compound & space group & system & theory & remark & result \\
\hline
Hf$_{8}$Ti$_{16}$In$_{3}$Mo$_{9}$ & P4mm & - & ML-r2SCAN & - & estimated band gap 0.00 eV \\
Al$_{2}$O$_{3}$-Y$_{2}$O$_{3}$-ZrO$_{2}$ glass (molar ratio 39.5:28.6:31.9) & - & - & ML-r²SCAN with HSE06's shift & a learned potential made the glass; this method failed a lab check & estimated Tauc gap 5.55 eV \\
CaLaGaMoO$_{6}$ & Pc & Zn$_{\mathrm{La}}$ defect & ML-r²SCAN with HSE06 band edges & further charges may be stable & transition level above valence band (0/-1) 0.65 eV \\
AgRu$_{3}$As$_{2}$(11$\bar{2}$1) surface & P6/mmm & - & ML-PBEsol & - & surface energy 1.43 J/m² \\
H solute in Rh at 700 K & - & - & ML-r2SCAN & - & free energy of segregation to grain boundaries -0.37 eV \\
Mg$_{2}$Al$_{2}$O$_{2}$S$_{3}$ & P$\bar{3}$m1 & - & ML-evGW0 & - & estimated band gap 5.08 eV \\
Cu$_{3}$NbSe$_{4}$ & P$\bar{4}$3m & - & ML-r2SCAN & - & static dielectric constant 7.3 \\
DyBiO$_{4}$ & P2$_{1}$/c & interchange of one Bi atom and one Dy atom, charge: 0 & ML-r2SCAN & - & energy to exchange two nearby atoms 1.53 eV \\
double-layer Ni$_{2}$PTe$_{2}$ & - & - & ML-r²SCAN+rVV10 & this method failed a lab check & work of separation 0.361 J/m² \\
SrCaZr$_{2}$Al$_{4}$O$_{12}$ & C2/m & - & ML-DD-RSH-CAM with spin-orbit coupling & - & estimated band gap 7.94 eV \\
Rb2NaTl3F12 & R-3m & - & ML-HSE06 & - & estimated band gap 4.53 eV \\
MAX-phase Ti$_{2}$AlN(0001) deposited on rhombohedral ZnSnF$_{6}$(01$\bar{1}$2) & - & - & ML-r²SCAN+rVV10 & this method failed a lab check & work of separation 4.21 J/m² \\
V$_{3}$O$_{5}$(01$\bar{2}$) surface & P$\bar{1}$ & - & ML-r2SCAN & - & surface energy 1.17 J/m² \\
CaSn0.75Ge0.25O3/LaScO3 on KTaO3(001) & - & - & an ML model of a dielectric-dependent hybrid with spin–orbit coupling & this method failed a lab check & hole barrier from the first layer into the second -0.70 eV \\
YRhIn & Pnma & - & ML-r2SCAN & - & estimated band gap 0.00 eV \\
IrGa2 & Cmcm & - & ML-r²SCAN, quasi-harmonic to first order & - & mean linear thermal expansion at 300 K by r2SCAN 10.3 10⁻⁶/K \\